Estimated by a model fitted to DFT

## Au(111)/Ti5Si3(10−10) interface
surrogate r²SCAN+rVV10 results
remark: this method has passed no lab check, and failed one on pairs that react
work of separation (WoS): 2.97 J m⁻²

## NbAs2(20-1) [C2/m] on top of Nb(100) [Im-3m]
surrogate r²SCAN+rVV10 results
work of interfacial separation: 3.96 J m⁻²

## ScB2(0001) [P6/mmm] on top of Ar(111) [Fm-3m]
surrogate r²SCAN+rVV10 results
remark: this method failed a lab check: work of separation
work of interfacial separation: 0.26 J m⁻²

## La(111) on TaB(101) (CrB structure)
surrogate r²SCAN+rVV10 results
remark: this method has passed no lab check, and failed one on pairs that react
work of separation (WoS): 2.99 J m⁻²

## Ta(110) [Im-3m] on top of Ti5Se4(110) [I4/m]
surrogate r²SCAN+rVV10 results
work of interfacial separation: 2.39 J m⁻²

## I41/amd WB(001) on Pmn21 Cu3AsS4(110)
surrogate r²SCAN+rVV10 results
remark: this method failed a lab check: work of separation
work of interfacial separation: 1.7 J m⁻²

## Pm-3m NdHg(111) on I4/mmm Pa(110)
surrogate r²SCAN+rVV10 results
work of interfacial separation: 2.62 J m⁻²

## I41md NbP(001) on Fm-3m SrS(100)
surrogate r²SCAN+rVV10 results
remark: this method failed a lab check: work of separation
work of interfacial separation: 1.26 J m⁻²